{"compound": "Pna21 ZnCl2(100) on I-42m Cu2ZnSiTe4(001)", "method": "ML-r²SCAN+rVV10 with HSE06 band edges", "valence band offset (film relative to the substrate) [eV]": -3.05}
{"compound": "UO2F2(0001) [R-3m] with a SrZnO2(101) [Pnma] overlayer", "method": "ML-r²SCAN+rVV10 with HSE06 band edges", "valence band offset (film relative to the substrate) [eV]": 2.66}
{"compound": "CdF2(111) [Fm-3m] with a SrCuAs(0001) [P63/mmc] overlayer", "method": "ML-r²SCAN+rVV10 with HSE06 band edges", "valence band offset (film relative to the substrate) [eV]": 5.08}
{"compound": "HfO2(101) [P42/nmc] with a TlBiTe2(10-14) [R-3m] overlayer", "method": "ML-r²SCAN+rVV10 with HSE06 band edges", "valence band offset (film relative to the substrate) [eV]": 3.44}
{"compound": "TcP3(100) [Pnma] with a PbI2(0001) [P63mc] [4H polytype] overlayer", "method": "ML-r²SCAN+rVV10 with HSE06 band edges", "valence band offset (film relative to the substrate) [eV]": -1.19}
{"compound": "BeTe(111)A [F-43m] with an AlGa3N4(010) [Cm] [wurtzite (11-20)] overlayer, fit 3", "method": "ML-r²SCAN+rVV10 with HSE06 band edges", "valence band offset (film relative to the substrate) [eV]": -1.64}
{"compound": "SrHfO3(001) [Pnma] with a WSe2(0001) [P63/mmc] overlayer", "method": "ML-r²SCAN+rVV10 with HSE06 band edges", "valence band offset (film relative to the substrate) [eV]": 1.94}
{"compound": "K2HgO2(001) [I4/mmm] with a CaS(100) [Fm-3m] overlayer", "method": "ML-r²SCAN+rVV10 with HSE06 band edges", "valence band offset (film relative to the substrate) [eV]": 1.48}